Estimates, from a fitted model

Columns: ML-estimated θ_D [kelvins]; ML-estimated bulk modulus [GPa]
Ni6Ru6C: 436 277
Ca3InSb3: 232 39.2
AgSe2: 186 56
SmClTe: 224 57
Cmcm LaAl2GeC: 400 100
CuCl1.5Br0.5: 162 14.9
Pnma EuFeBi2: 162 43.3
Ia-3d Al5Nd3O12: 638 178
TmAl2Pd2: 254 123
BaCrZnAs2: 253 56
Rb2BiP2O8: 288 39.0
Cd8Pt5: 214 115
SrTe0.4Pt0.6Si3: 342 87
Nb4GeCo: 406 203
CaRu2As2: 309 82
La3Ni2Al2N3: 319 117